Surrogate-model predictions

When a film of TaSi2(10-10) on NbSi2(10-10) is calculated with ML-predicted r²SCAN+rVV10, the work of separation (WoS) is 4.64 J/m2.